Machine-learned estimates follow: all values approximate what the named method would give, and none is a calculation or measurement. Some random noise has been added.

Our estimated HSE06 estimate of the defect-defect binding energy for the nearest-neighbour configuration of Zr at an interstitial site and substitutional P on the O site in cuprite Cu2O (remark: all defects neutral) is 1.2 eV.
The estimated HSE06 number for the defect binding energy (pair and separate parts all uncharged, positive means bound) of a complex of the Li_W substitutional defect and a vacancy on the W sublattice at nearest-neighbour separation in bulk 2H-WS2 is about 0.1 eV.
For the defect binding energy (pair and separate parts all uncharged, positive means bound) of one Ta atom in an interstitial position immediately neighbouring Si substituting for Ga in zinc-blende GaP, estimated HSE06 yields 0.2 eV.
In the estimated HSE06 description of substitutional Ga on the Zn site adjacent to Hf at an interstitial site in zinc-blende ZnTe, the pair binding energy (neutral charge states, negative if unbound) is 0.7 eV.
Estimated HSE06 predicts the pair binding strength (energy by which the neutral pair lies below its separate neutral constituents) for a complex of Bi occupying one Mo site and the Pt_Te substitutional defect at nearest-neighbour separation in monolayer MoTe2 to be 1.31 eV.
Result for the Zn interstitial as a nearest neighbour of an interstitial N atom in zinc-blende GaSb, estimated HSE06 level, neutral-state binding energy: 2.15 eV.
